Surrogate-model predictions (not first-principles results)

Ta3GaB4S2 in P-6m2; ML-r2SCAN; phonon-limited resistivity at 300 K: 34.6 μΩ cm
YC (yttrium monocarbide) in Pna2₁, #33; ML-r2SCAN; bulk modulus: 102 GPa